1. Yb3Sn2H20Pt2N3Cl15 [R3, rhombohedral]: ML-r2SCAN+rVV10 predicted energy gap 0.08 eV